{"compound": "Sr2PF", "space_group": "Fd-3m, No. 227", "method": "ML-hybrid DFT (HSE06)", "ε∞": 4.90}
{"compound": "MgCd2Se3", "space_group": "Cc", "system": "Cd and Mg on each other's sites, charge: 0", "method": "ML-DFT (r2SCAN)", "energy required to interchange two atoms on nearby lattice sites [eV]": 0.02}
{"compound": "glassy (Ta2O5)0.786(GeO2)0.214", "method": "ML-r2SCAN with HSE06's shift", "remark": "a learned potential made the glass; this method failed a lab check", "predicted E_Tauc [eV]": 4.73}
{"compound": "M'-GdTaO4(001) with a fcc Rh(110) overlayer", "method": "ML-r2SCAN+rVV10 with HSE06 band edges", "remark": "this method failed a lab check; 4f levels left out", "n-type barrier height [eV]": 1.88}
{"compound": "Be3In2O4", "space_group": "Cmm2, No. 35", "method": "ML-DFT (r2SCAN)", "ΔHf [eV/atom]": -2.19}
{"compound": "SnGeSi2", "space_group": "Pna21, No. 33", "method": "ML-DFT (r2SCAN)", "B0 [GPa]": 72}
{"compound": "Al3Zn2GaSe2S6", "space_group": "I-4, No. 82", "method": "ML-HSEsol", "ε∞": 5.09}
{"compound": "BaAsSe3", "space_group": "P21/c", "system": "F on Se's site", "method": "ML-r2SCAN+rVV10 with HSE06 band edges", "remark": "further charges may be stable", "E(+/0) - E_VBM [eV]": 0.92}
{"compound": "glassy Si0.43Ta0.31Al0.26O1.736N0.193", "method": "ML-hybrid DFT (HSE06)", "remark": "a learned potential made the glass", "predicted energy gap including band tails [eV]": 4.13}
{"compound": "InAs", "space_group": "P63mc, No. 186", "system": "Mg(In)", "method": "ML-r2SCAN+rVV10 with HSE06 band edges", "remark": "further charges may be stable", "E(0/-) - E_VBM [eV]": 0.03}
{"compound": "Zn3CrPbO7", "space_group": "P2/c", "method": "ML-DFT (r2SCAN)", "average electron effective mass [m_0]": 6.5}
{"compound": "C12H22N10O8", "space_group": "P-1, No. 2", "method": "ML-r2SCAN+rVV10", "average electron effective mass [m_0]": 6.1}
{"compound": "Gd8Ti7SeO28", "space_group": "P21/c, No. 14", "method": "ML-DFT (r2SCAN)", "average electron effective mass [m_0]": 7.8}
{"compound": "BaVH5", "space_group": "P212121, No. 19", "system": "temp. 300 K", "method": "ML-r2SCAN+U", "lattice thermal conductivity κ_pure of isotopically pure material [W m⁻¹ K⁻¹]": 3.5}
{"compound": "Fe4Ni3", "space_group": "P6/mmm", "system": "Ni and Fe on each other's sites, charge: 0", "method": "ML-DFT (r2SCAN)", "energy required to interchange two atoms on nearby lattice sites [eV]": 0.09}
{"compound": "Y3Ti2Zn3", "space_group": "Immm", "method": "ML-DFT (r2SCAN)", "B0 [GPa]": 70}
{"compound": "ScSn3", "space_group": "Pm-3m, No. 221", "system": "(221) surface", "method": "ML-DFT (r2SCAN)", "work function [eV]": 3.99}
{"compound": "Sn3Mn3Al", "space_group": "Fd-3m, No. 227", "method": "ML-DFT (r2SCAN)", "predicted bandgap energy [eV]": 0.00}
{"compound": "Y3P", "space_group": "I4/mmm, No. 139", "method": "ML-DFT (r2SCAN)", "ΔHf [eV/atom]": -0.77}
{"compound": "La2TiCo2H2", "space_group": "P422, No. 89", "system": "(310) surface", "method": "ML-DFT (r2SCAN)", "work function [eV]": 2.96}
{"compound": "Fe2Cu4As4PdO16", "space_group": "P-1, No. 2", "method": "ML-hybrid DFT (HSE06)", "predicted bandgap energy [eV]": 1.95}
{"compound": "rhombohedral RbTmS2(0001)/TiO2(110) [P42/mnm] interface", "method": "ML-r2SCAN+rVV10 with HSE06 band edges", "remark": "4f levels left out", "valence band offset ΔEv (positive if lower in TiO2) [eV]": 2.63}
{"compound": "PbSn6O8", "space_group": "F-43m, No. 216", "method": "ML-DFT (r2SCAN)", "ΔHf [eV/atom]": -1.38}
{"compound": "Cu12Sb3AsS16", "space_group": "Amm2", "method": "ML-DFT (r2SCAN)", "B0 [GPa]": 76}
{"compound": "amorphous Si38Ti29Al19P14 oxide", "method": "ML-r2SCAN+rVV10", "remark": "a learned potential made the glass", "Young's modulus [GPa]": 72}
{"compound": "tetragonal Sr2MgWO6", "system": "vanadium substituting for W", "method": "ML-r2SCAN with HSE06 band edges", "remark": "further charges may be stable", "E(0/-) - E_VBM [eV]": 1.20}
{"compound": "Zn9Sn3Te2As6S4", "space_group": "P1, No. 1", "method": "ML-DFT (r2SCAN)", "modulus of rigidity (G) [GPa]": 32.1}
{"compound": "Li3Pd4Te", "space_group": "Im-3m, No. 229", "system": "(100) surface", "method": "an ML model of the study of adsorption in HSE06+D4 (starting from r2SCAN's structures)", "adsorption energy of oxygen from HSE06 with the D4 dispersion correction [eV]": 0.21}
{"compound": "amorphous Zr65W22Si7Hf6 oxide", "method": "ML-r2SCAN+rVV10", "remark": "a learned potential made the glass", "formation energy per atom [eV/atom]": -3.21}
{"compound": "Ta2WNi9", "space_group": "I4/mmm", "method": "ML-DFT (r2SCAN)", "plasma energy ħω_p [eV]": 3.20}
{"compound": "Al3V6Fe2Ge6B18", "space_group": "R3m, No. 160", "system": "(11-20) surface", "method": "ML-DFT (r2SCAN)", "γ_surf [J m⁻²]": 2.10}
{"compound": "Mg3Al2Zn4Pd4Rh6", "space_group": "P-6m2, No. 187", "method": "ML-DFT (r2SCAN)", "ΔHf [eV/atom]": -0.57}